{"formula": "a-As24Sb34Se42", "xc": "ML-r2SCAN+D3", "remark": "a learned potential made the glass", "formation energy [eV/atom]": -0.07}
{"formula": "amorphous Ta47Sb21La21Sc11 oxide", "xc": "ML-r²SCAN", "remark": "a learned potential made the glass", "formation energy [eV/atom]": -2.97}
{"formula": "amorphous La71Si29 oxide", "xc": "ML-r²SCAN", "remark": "a learned potential made the glass", "formation energy [eV/atom]": -3.47}
{"formula": "a-Si0.83Ti0.17O1.042N0.639", "xc": "ML-r²SCAN", "remark": "a learned potential made the glass", "formation energy [eV/atom]": -2.14}
{"formula": "amorphous Al51Si46Y3 oxynitride with 20% N", "xc": "ML-r²SCAN", "remark": "a learned potential made the glass", "formation energy [eV/atom]": -2.61}
{"formula": "a-Si12As4Te39Se45", "xc": "ML-r2SCAN+D3", "remark": "a learned potential made the glass", "formation energy [eV/atom]": -0.07}
{"formula": "a-Si13Te19Se68", "xc": "ML-r2SCAN+D3", "remark": "a learned potential made the glass", "formation energy [eV/atom]": -0.09}
{"formula": "a-Ga14Si33S53", "xc": "ML-r2SCAN+D3", "remark": "a learned potential made the glass", "formation energy [eV/atom]": -0.45}